Surrogate-model predictions

WS2(0001)/Cr2O3(01-12) interface; ML-predicted r2SCAN+rVV10; work of separation: 0.43 J/m²
Ni3Si(110)/RbDyO2(10-14) interface; ML-predicted r2SCAN+rVV10 (remark: this method failed a lab check: work of separation); work of separation: 1.79 J/m²
TiO(201)/BaZrO3(100) interface; ML-predicted r2SCAN+rVV10 (remark: this method failed a lab check: work of separation); work of separation: 1.96 J/m²
Rb2PtC2(10-10)/ZnO(10-10) interface; ML-predicted r2SCAN+rVV10; work of separation: 0.54 J/m²
Cr3C2(101)/NiAl(110) interface; ML-predicted r2SCAN+rVV10; work of separation: 3.81 J/m²
Na(110)/SrCuAs(10-12) interface; ML-predicted r2SCAN+rVV10 (remark: this method failed a lab check: work of separation); work of separation: 0.67 J/m²
InSb(100)/rhombohedral MoS2(0001) interface; ML-predicted r2SCAN+rVV10; work of separation: 0.27 J/m²
P63/mmc Ti2GaN(10-10) on Fm-3m TaC(100); ML-predicted r2SCAN+rVV10; work of separation: 1.46 J/m²
TlCl(100)/Bi2SiO5(100) interface; ML-predicted r2SCAN+rVV10; work of separation: 0.33 J/m²
ScAl3(110)/ScPt3(110) interface; ML-predicted r2SCAN+rVV10; work of separation: 5.74 J/m²
Yb(110)/CaTiO3(010) interface; ML-predicted r2SCAN+rVV10 (remark: this method failed a lab check: work of separation); work of separation: 2.2 J/m²
A15 W(100)/YN(100) interface; ML-predicted r2SCAN+rVV10 (remark: this method failed a lab check: work of separation); work of separation: 3.47 J/m²
Fm-3m Rh(100) on I-4 Zr3Te(100); ML-predicted r2SCAN+rVV10; work of separation: 4.26 J/m²
Pm-3m TmIn3(100) on Pmmn Ag3Sn(100); ML-predicted r2SCAN+rVV10; work of separation: 1.68 J/m²
KHgF3(110)/AlAs(110) interface; ML-predicted r2SCAN+rVV10; work of separation: 2.04 J/m²
Nb4N5(100)/InN(0001)B interface; ML-predicted r2SCAN+rVV10 (remark: this method failed a lab check: work of separation); work of separation: 3.03 J/m²